Approximate values from a learned model for real and hypothetical materials (not first-principles results)

According to ML-r2SCAN, Al2Ti4N3 (P-3m1) has a plasma frequency of 3.23 eV. At the ML-r2SCAN level, Zr<sub>6</sub>C<sub>2</sub>N (P-31m) shows a plasma frequency of 2.90 eV. At the ML-r2SCAN level, Y<sub>2</sub>Cr<sub>4</sub>Ga<sub>3</sub>N<sub>3</sub> (C2/c) shows a plasma frequency of 1.30 eV. According to ML-r2SCAN, ScFe<sub>4</sub>As<sub>12</sub> (Im-3) has a plasma frequency of 1.37 eV. According to ML-r2SCAN, TiSbTe (Immm) has a plasma frequency of 1.18 eV. According to ML-r2SCAN, HfZr<sub>2</sub>FeCu<sub>2</sub>Al<sub>3</sub> (Amm2) has a plasma frequency of 2.07 eV. According to ML-r2SCAN, PuMoB<sub>4</sub> (Pbam) has a plasma frequency of 1.19 eV. According to ML-r2SCAN, Nb<sub>4</sub>VSbSeS<sub>6</sub> (P2<sub>1</sub>3) has a plasma frequency of 1.17 eV. At the ML-r2SCAN level, PdAg<sub>2</sub>Au<sub>2</sub> (C2/m) shows a plasma frequency of 6.77 eV. According to ML-r2SCAN, Y3InAl4 (P4/mmm) has a plasma frequency of 3.86 eV. According to ML-r2SCAN, Zr<sub>3</sub>MoRu<sub>2</sub> (P4/mmm) has a plasma frequency of 5.29 eV. According to ML-r2SCAN, VCrInCuW<sub>14</sub> (R-3) has a plasma frequency of 3.84 eV. At the ML-r2SCAN level, Ca<sub>2</sub>Ni<sub>3</sub>Ga<sub>4</sub> (Fmmm) shows a plasma frequency of 3.88 eV. At the ML-r2SCAN level, Ca<sub>3</sub>Fe<sub>4</sub>In<sub>4</sub> (I-43m) shows a plasma frequency of 1.72 eV. According to ML-r2SCAN+rVV10, Sn<sub>6</sub>CTe<sub>3</sub>S<sub>2</sub> (C2/m) has a plasma frequency of 2.76 eV. At the ML-r2SCAN level, Cu<sub>2</sub>Au<sub>8</sub>Bi (C2/m) shows a plasma frequency of 5.34 eV. At the ML-r2SCAN level, LaAgZn<sub>2</sub>Co (Imm2) shows a plasma frequency of 3.34 eV. According to ML-r2SCAN, FeGaNi<sub>12</sub> (Amm2) has a plasma frequency of 5.17 eV. At the ML-r2SCAN level, SrCoTa<sub>2</sub>Ga (P4/mmm) shows a plasma frequency of 2.91 eV. At the ML-r2SCAN, from the Fermi surface level, Ti<sub>2</sub>Te (P-3m1) shows an average Drude plasma frequency of 2.71 eV. At the ML-r2SCAN+rVV10 level, Ca4Bi3As (Cmmm) shows a plasma frequency of 4.35 eV. At the ML-r2SCAN level, La<sub>5</sub>Cu<sub>2</sub> (C2/c) shows a plasma frequency of 1.81 eV. According to ML-r2SCAN, V<sub>3</sub>Mn<sub>2</sub>Si<sub>3</sub> (P6<sub>3</sub>/mcm) has a plasma frequency of 1.77 eV. At the ML-r2SCAN level, ZrTa<sub>2</sub>C<sub>4</sub> (Cmcm) shows a plasma frequency of 3.56 eV.